Surrogate-model predictions for possibly hypothetical materials (not first-principles results).

[ML-r²SCAN] Ti3PtN (Cmcm): second-order elastic constant C12 = 141 GPa
[ML-r2SCAN+rVV10] Ac6ZrTe5 (C2/m): second-order elastic constant C13 = 40 GPa
[ML-r2SCAN shifted to the HSE06 gap] CaInCrS4 (Imma): estimated absorption onset relative to the band gap = 0.248 eV
[ML-r²SCAN] P2Co2IrPtGa2 (P-4m2): ρ = 11.0 g/cm3
[ML-r²SCAN] NdCrSe3 (Pnma), at 300 K: thermal-conductivity-weighted median phonon group velocity = 2.15 km/s
[ML-r²SCAN] CaHfAgIn (F-43m): colour parameter L* = 74.2
[ML-r2SCAN shifted to the HSE06 gap] Cd2PtS4 (Imma): estimated absorption onset relative to the band gap = 0.569 eV
[ML-r²SCAN] Ba2CuAuO4 (P4/mmm): vibrational Helmholtz free energy at 298 K = -6 meV/atom
[ML-r2SCAN+U] CaNp2Cr3Co2O12 (Pm): constant-volume specific heat capacity at 298 K = 0.399 kJ/(kg K)
[ML-r2SCAN+U] MnZnCr2S6O20 (P-1): hole density-of-states effective mass = 9.2 m_0
[ML-r²SCAN] Co3CdN (Pm-3m): free-carrier plasma energy without interband screening = 3.01 eV
[ML-r2SCAN+rVV10] Sr5SnS6 (C2/m): energy difference between the first and second conduction bands = 0.48 eV